Compound	Functional	Schottky barrier Φ$_{n}$ [eV]
Sb (0001) in contact with Y$_{2}$Si$_{2}$O$_{7}$ (110) (thortveitite structure)	ML-r2SCAN+rVV10 with HSE06 band edges	3.32
Fe (110) in contact with HfGeO$_{4}$ (112) (scheelite structure)	ML-r2SCAN+rVV10 with HSE06 band edges	2.54
CoAl (110) in contact with MgO (001) (rock salt structure)	ML-r2SCAN+rVV10 with HSE06 band edges	3.88
Bi(0001) on ZrSiO4(100) (zircon structure)	ML-r2SCAN+rVV10 with HSE06 band edges	1.91
Cu(001) on NaF(001) (rock salt structure)	ML-r2SCAN+rVV10 with HSE06 band edges	3.98
Rh (111) in contact with ZnO (11$\bar{2}$0) (wurtzite structure)	ML-r2SCAN+rVV10 with HSE06 band edges	0.38
Sc (0001) in contact with CaWO$_{4}$ (112) (scheelite structure)	ML-r2SCAN+rVV10 with HSE06 band edges	0.89
Al$_{3}$Sc (111) in contact with Ca-terminated CaZrO$_{3}$ (010) (orthorhombic perovskite structure)	ML-r2SCAN+rVV10 with HSE06 band edges	1.15
CuAu (101) in contact with LaGaO$_{3}$ (120) (orthorhombic perovskite structure)	ML-r2SCAN+rVV10 with HSE06 band edges	2.69
Au (001) in contact with LaInO$_{3}$ (100) (orthorhombic perovskite structure)	ML-r2SCAN+rVV10 with HSE06 band edges	2.03
Ga(010) on Ca-ended CaTiO3(010) (orthorhombic perovskite structure)	ML-r2SCAN+rVV10 with HSE06 band edges	0.67
Ag (001) in contact with LiTaO$_{3}$ (11$\bar{2}$0) (lithium niobate structure)	ML-r2SCAN+rVV10 with HSE06 band edges	1.14
Ir(001) on Si-ended La2SiO5(010) (X1 oxyorthosilicate structure)	ML-r2SCAN+rVV10 with HSE06 band edges	2.91
NiAl (110) in contact with CdF$_{2}$ (111) (fluorite structure)	ML-r2SCAN+rVV10 with HSE06 band edges	0.18
Au(111) on SrO(001) (rock salt structure)	ML-r2SCAN+rVV10 with HSE06 band edges	3.25
Rh (111) in contact with YTaO$_{4}$ ($\bar{1}$11) (M′-fergusonite structure)	ML-r2SCAN+rVV10 with HSE06 band edges	2.27
Tl(0001) on Hf-ended SrHfO3(101) (orthorhombic perovskite structure)	ML-r2SCAN+rVV10 with HSE06 band edges	2.36
Pt3Sn(111) on Li2O(110) (antifluorite structure)	ML-r2SCAN+rVV10 with HSE06 band edges	4.00
Co (0001) in contact with TiO2-terminated BaTiO$_{3}$ (001) (cubic perovskite structure)	ML-r2SCAN+rVV10 with HSE06 band edges	0.11
Ag (001) in contact with SiC (10$\bar{1}$0) (4H structure)	ML-r2SCAN+rVV10 with HSE06 band edges	1.75
CuZn (110) in contact with CaTiO$_{3}$ (100) (orthorhombic perovskite structure)	ML-r2SCAN+rVV10 with HSE06 band edges	0.22
Cu3Au(111) on Sr-ended SrZrO3(010) (orthorhombic perovskite structure)	ML-r2SCAN+rVV10 with HSE06 band edges	2.26
Pb(001) on Hf-ended SrHfO3(010) (orthorhombic perovskite structure)	ML-r2SCAN+rVV10 with HSE06 band edges	2.48
Pd (111) in contact with BeO (11$\bar{2}$0) (wurtzite structure)	ML-r2SCAN+rVV10 with HSE06 band edges	5.73
Au (001) in contact with LaAlO$_{3}$ (10$\bar{1}$4) (rhombohedral perovskite structure)	ML-r2SCAN+rVV10 with HSE06 band edges	2.06
Pb (111) in contact with HfSiO$_{4}$ (101) (zircon structure)	ML-r2SCAN+rVV10 with HSE06 band edges	3.57
NiAl (110) in contact with NaF (001) (rock salt structure)	ML-r2SCAN+rVV10 with HSE06 band edges	3.32
Al (111) in contact with La-terminated La$_{2}$SiO$_{5}$ (010) (X1 oxyorthosilicate structure)	ML-r2SCAN+rVV10 with HSE06 band edges	1.71
Al (111) in contact with LaPO$_{4}$ (001) (monazite structure)	ML-r2SCAN+rVV10 with HSE06 band edges	2.48
Rh(001) on ZrO2(110) (polar orthorhombic hafnia structure)	ML-r2SCAN+rVV10 with HSE06 band edges	2.59
V (110) in contact with Ga$_{2}$O$_{3}$ (100) (β-gallia structure)	ML-r2SCAN+rVV10 with HSE06 band edges	0.11
Cd(0001) on NaF(001) (rock salt structure)	ML-r2SCAN+rVV10 with HSE06 band edges	3.68